Output of a DFT surrogate for possibly hypothetical materials (not calculations):

[ML-DFT-r2SCAN] monoclinic C2 N1 S3 Sc6 (space group C2/m, No. 12): bulk modulus = 137 GPa
[ML-DFT-HSE06] BaCe2Si2S8 (space group P3m1): high-frequency dielectric constant = 4.80
[ML-RPBE] Mn8AlSi2 (space group C2/m), (51-1) surface: RPBE adsorption energy of N = -1.09 eV
[ML-r²SCAN and r²SCAN+rVV10] monoclinic AlC4Se2H4F3 (space group C2/c, No. 15): static dielectric constant κ = 4.53
[ML-DFT-r2SCAN] tetragonal Ga8 Pd4 Y1 (space group I4/mmm, No. 139): bulk modulus = 121 GPa
[ML-r²SCAN+rVV10 with HSE06 band edges] Cu (111) contact to Te2O5 (001) (remark: this method failed a lab check): electron Schottky barrier = 0.52 eV
[ML-r²SCAN+rVV10 with HSE06 band edges] PtTe2/ML MoTe2 (remark: this method failed a lab check): electron Schottky barrier = 0.62 eV
[ML-HSE06 + spin-orbit coupling] GaSb–CdSe0.5Te0.5 heterointerface on a (001) In0.75Ga0.25Sb substrate (remark: this method failed a lab check): conduction band discontinuity ΔEc (positive if higher in the second layer) = -0.02 eV
[ML-DFT-r2SCAN] hexagonal Ge2 Sc3 Ti9 (space group P6/mmm, No. 191): formation energy per atom = -0.23 eV per atom
[ML-DFT-r2SCAN] Cu2HgSnS4 (space group I-42m) (remark: without LO-TO splitting): ω_max(Γ) = 338 1/cm
[ML-r²SCAN+rVV10 with HSE06 band edges] TiC (100)/ML α-In2Se3 (tetrahedral In down) (remark: this method failed a lab check): electron Schottky barrier = 0.55 eV
[ML-DFT-r2SCAN] tetragonal Co1 Mn2 Si1 (space group I4/mmm, No. 139): G = 101 GPa
[ML-r²SCAN+rVV10] monoclinic As2 Gd4 P1 Te1 (space group P2/m, No. 10): bulk modulus = 79 GPa
[ML-DFT-r2SCAN] CaZrTeO6 (space group P312): static dielectric constant κ = 12.1
[ML-r²SCAN+rVV10 with HSE06 band edges] cubic K3 Sb1 (space group Fm-3m, No. 225), substitutional tin impurity at the antimony site (SnSb) (remark: further charges may be stable): transition level ε(0/1+) measured from the VBM = 0.49 eV
[ML-r²SCAN with HSE06 band edges] α-CuAlCl4, substitutional sulfur impurity at the chlorine site (SCl) (remark: further charges may be stable): transition level ε(1−/0) measured from the VBM = 2.09 eV
[ML-HSE06 + spin-orbit coupling] InAs–Si0.25Ge0.6875Sn0.0625 heterointerface on a (001) In0.9375Ga0.0625P substrate (remark: this method failed a lab check): valence band discontinuity ΔEv (positive if higher in the first layer) = -0.31 eV
[ML-r²SCAN+rVV10] Y2SiGe3Se5 (space group I41/amd): formation energy per atom = -0.96 eV per atom
[ML-DFT-HSE06] Ca5Cd3SnCl30 (space group P-1): high-frequency dielectric constant = 2.92
[ML-DFT-HSE06] amorphous Ge22Si27Se51 (remark: a learned potential made the glass): predicted electronic gap not counting tail states = 2.14 eV
[ML-DFT-r2SCAN] amorphous Ni54Hf46 oxide (remark: a learned potential made the glass): static relative permittivity εr = 16.9
[ML-DFT-r2SCAN] triclinic Lu4 O12 Sn3 (space group P-1, No. 2): r2SCAN-BTE orientationally averaged lattice thermal conductivity at 300 K in the isotopically pure limit = 4.4 W/m·K
[ML-DFT-r2SCAN] cubic Pt (space group Fm-3m, No. 225), Al as a dilute alloying solute: enthalpy of dissolution of the solute from its elemental form = -2.96 eV
[ML-r²SCAN+rVV10] Ba3CuAg (space group C2/m): predicted energy band gap = 0.00 eV